Machine-learning estimates, not calculations

{"compound": "P-6m2 ZrTe(11-20) on P63/mmc Pt2Si3(0001)", "method": "ML-r2SCAN+rVV10", "work per unit area to separate the interface into two free surfaces [J m-2]": 1.96}
{"compound": "film of TiAl₃(101) on V₂C(110)", "method": "ML-r2SCAN+rVV10", "work per unit area to separate the interface into two free surfaces [J m-2]": 4.66}
{"compound": "film of La₃TaO₇(001) on ZrMo₂O₈(001)", "method": "ML-r2SCAN+rVV10", "work per unit area to separate the interface into two free surfaces [J m-2]": 1.16}
{"compound": "film of Li(110) on AlTaO₄(010)", "method": "ML-r2SCAN+rVV10", "remark": "this method failed a lab check: work of separation", "work per unit area to separate the interface into two free surfaces [J m-2]": 1.53}
{"compound": "film of V₃B₂(100) on Ta₂C(101̄0)", "method": "ML-r2SCAN+rVV10", "work per unit area to separate the interface into two free surfaces [J m-2]": 5.81}
{"compound": "film of Hf₅Te₄(110) on body-centered cubic W(110)", "method": "ML-r2SCAN+rVV10", "work per unit area to separate the interface into two free surfaces [J m-2]": 2.5}
{"compound": "film of YF₃(010) on LaCrO₃(001)", "method": "ML-r2SCAN+rVV10", "work per unit area to separate the interface into two free surfaces [J m-2]": 1.25}
{"compound": "Pb(001)/W₂C(101)", "method": "ML-r2SCAN+rVV10", "remark": "this method has passed no lab check, and failed one on pairs that react", "reversible work per unit area to separate the interface into two free surfaces [J m-2]": 1.96}
{"compound": "film of WC(101̄0) on cubic CuI(100)", "method": "ML-r2SCAN+rVV10", "remark": "this method failed a lab check: work of separation", "work per unit area to separate the interface into two free surfaces [J m-2]": 1.1}
{"compound": "film of Ir(100) on Ti₃SiC₂(0001)", "method": "ML-r2SCAN+rVV10", "work per unit area to separate the interface into two free surfaces [J m-2]": 6.89}
{"compound": "CoAl(110) on BaO-ended BaZrO3(001) (cubic perovskite structure)", "method": "ML-r2SCAN+rVV10", "remark": "this method failed a lab check: a work of adhesion's change between two substrates", "reversible work per unit area to separate the interface into two free surfaces [J m-2]": 0.83}
{"compound": "film of Al(110) on VB₂(101̄2)", "method": "ML-r2SCAN+rVV10", "work per unit area to separate the interface into two free surfaces [J m-2]": 3.14}
{"compound": "film of Hf₃Te₂(001) on YN(100)", "method": "ML-r2SCAN+rVV10", "remark": "this method failed a lab check: work of separation", "work per unit area to separate the interface into two free surfaces [J m-2]": 0.58}
{"compound": "film of ThRh₃(100) on NbSb₂(201̄)", "method": "ML-r2SCAN+rVV10", "work per unit area to separate the interface into two free surfaces [J m-2]": 3.5}
{"compound": "film of Ag₃PSe₄(010) on Bi₄O₇(010)", "method": "ML-r2SCAN+rVV10", "work per unit area to separate the interface into two free surfaces [J m-2]": 0.54}
{"compound": "film of V₂B₃(010) on CdSnP₂(100)", "method": "ML-r2SCAN+rVV10", "remark": "this method failed a lab check: work of separation", "work per unit area to separate the interface into two free surfaces [J m-2]": 2.76}
{"compound": "film of β-Co(100) on Ba₂ZnSb₂(010)", "method": "ML-r2SCAN+rVV10", "remark": "this method failed a lab check: work of separation", "work per unit area to separate the interface into two free surfaces [J m-2]": 1.53}
{"compound": "film of ZrNi₃(0001) on NbAu₂(101̄0)", "method": "ML-r2SCAN+rVV10", "work per unit area to separate the interface into two free surfaces [J m-2]": 4.82}
{"compound": "P42/mnm IrO2(100) on P4/nmm TaMoN(001)", "method": "ML-r2SCAN+rVV10", "work per unit area to separate the interface into two free surfaces [J m-2]": 3.03}
{"compound": "film of CaPdF₆(011̄2) on Ge₂ON₂(110)", "method": "ML-r2SCAN+rVV10", "work per unit area to separate the interface into two free surfaces [J m-2]": 1.08}
{"compound": "film of CuAu₃(110) on NaInSe₂(101̄4)", "method": "ML-r2SCAN+rVV10", "remark": "this method failed a lab check: work of separation", "work per unit area to separate the interface into two free surfaces [J m-2]": 1.03}
{"compound": "film of ZrNi₃(0001) on HfRu(111)", "method": "ML-r2SCAN+rVV10", "work per unit area to separate the interface into two free surfaces [J m-2]": 4.16}
{"compound": "film of VN(100) on SiC(110) (F4̄3m)", "method": "ML-r2SCAN+rVV10", "remark": "this method failed a lab check: work of separation", "work per unit area to separate the interface into two free surfaces [J m-2]": 1.92}
{"compound": "film of In(110) on Ni₃S₂(011̄2)", "method": "ML-r2SCAN+rVV10", "work per unit area to separate the interface into two free surfaces [J m-2]": 2.05}
{"compound": "Zr(0001)/MoN(101̄1)", "method": "ML-r2SCAN+rVV10", "remark": "this method has passed no lab check, and failed one on pairs that react", "reversible work per unit area to separate the interface into two free surfaces [J m-2]": 4.5}
{"compound": "film of β-Co(111) on LaSeF(101̄0)", "method": "ML-r2SCAN+rVV10", "remark": "this method failed a lab check: work of separation", "work per unit area to separate the interface into two free surfaces [J m-2]": 0.47}
{"compound": "film of MgI₂(0001) on PdF₄(100)", "method": "ML-r2SCAN+rVV10", "work per unit area to separate the interface into two free surfaces [J m-2]": 0.4}
{"compound": "I-43d Y2C3(100) on P4/nmm LiOH(001)", "method": "ML-r2SCAN+rVV10", "remark": "this method failed a lab check: work of separation", "work per unit area to separate the interface into two free surfaces [J m-2]": 1.06}
{"compound": "Fm-3m PaN(100) on R-3m PdCoO2(01-15)", "method": "ML-r2SCAN+rVV10", "work per unit area to separate the interface into two free surfaces [J m-2]": 4.1}
{"compound": "film of WC(101̄0) on Zr₂InN(0001)", "method": "ML-r2SCAN+rVV10", "work per unit area to separate the interface into two free surfaces [J m-2]": 5.57}
{"compound": "I4/mcm Ir3Si(001) on Cmcm InPO4(010)", "method": "ML-r2SCAN+rVV10", "remark": "this method failed a lab check: work of separation", "work per unit area to separate the interface into two free surfaces [J m-2]": 1.66}
{"compound": "film of Co₂MnGe(100) on MgO(100)", "method": "ML-r2SCAN+rVV10", "remark": "this method failed a lab check: work of separation", "work per unit area to separate the interface into two free surfaces [J m-2]": 1.95}